# Approximate values from a learned model

ML-r²SCAN predicts that Ce2CuGa3 (space group P3m1) has a plasmonic quality factor −ε_1/ε_2 at 633 nm of 0.05.

ML-r²SCAN+rVV10 predicts that tetragonal CuCd2GaTe4 (space group No. 121) (300 K) has a lattice thermal conductivity along [001] of 4.0 W/mK.

ML-HSE predicts that Cs3RbH2I2 (space group R-3m) has an estimated band gap including spin-orbit coupling of 4.07 eV.

ML-r²SCAN+rVV10 gives an Ar (100)/AlNbO4 (001) junction a shortest distance across the interface of 3.38 Å.

ML-r²SCAN predicts that SrAu4Sn6 (space group I-42m) has a figure of merit ρλ along the optimal transport axis of 28.3 ×10⁻¹⁶ Ω m².

ML-r²SCAN+rVV10 gives a ZnTe (110)/hexagonal YSi2 (10-11) junction a shortest distance across the interface of 2.43 Å.

ML-r²SCAN predicts that orthorhombic Ba4InTaO8 (space group No. 65) has a C12 of 67 GPa.

ML-r²SCAN shifted to the HSE06 gap predicts that hexagonal LiVSeO (space group No. 186) has a RI at 589 nm of 3.11.

ML-r²SCAN predicts that monoclinic Ta2Ti7Ga3Ni6 (space group No. 6) has an ε_2 at 2 eV excluding the intraband (Drude) term of 25.7.

ML-r²SCAN+rVV10 gives 82.2ZnO·8.1In2O3·9.7SiO2 glass (remark: a learned potential made the glass) an average bond length of 1.985 Å.

ML-r²SCAN+rVV10 gives Ta5Se8 (space group C2/m) an estimated band gap including spin-orbit coupling of 0.00 eV.

ML-r²SCAN+U predicts that Hf3O5 (space group P-1) has a Debye temp. (from avg. phonon frequency) of 646 K.